Approximate values from a learned model for possibly hypothetical materials (not first-principles results)

Calculations on Zr₅Cu₄Zn (space group P4/mmm, No. 123) with ML-DFT (r2SCAN) yield an absorptive part of the interband relative permittivity at 1.5 eV of 21.3.

Calculations on Sr₅Gd₈Mn₄O₂₁ (space group P3, No. 143) with ML-r²SCAN+U yield a vib. free energy (600 K) of -95 meV atom⁻¹.

With ML-DFT (r2SCAN), we obtain for LuSbO₄ (space group I4₁/amd, No. 141) a density of states effective mass of holes of 7.1 m₀.

Calculations on an Ag(AsF₆)₂(2-10) slab (space group P-1, No. 2) (from the bulk band edges) with ML-r²SCAN+rVV10 yield an electron affinity χ of 8.07 eV.

With ML-r²SCAN shifted to the HSE06 gap, we obtain for Ni₂ZnSnO₅ (space group Cmc2₁, No. 36) a νd of 24.1.

Calculations on In₃AsSe₃ (space group Cm, No. 8) (at 300 K) with ML-r²SCAN+rVV10 yield a lattice component of thermal diffusivity of 1.75 mm²/s.

With ML-DFT (r2SCAN), we obtain for La12Si3Te2C2SN4 (space group Fm-3m) an absorptive part of the interband relative permittivity at 5 eV of 7.19.

Calculations on NaFe(SeO₄)₂ (space group C2/m, No. 12) with ML-r²SCAN+U yield a vib. free energy (1000 K) of -221 meV atom⁻¹.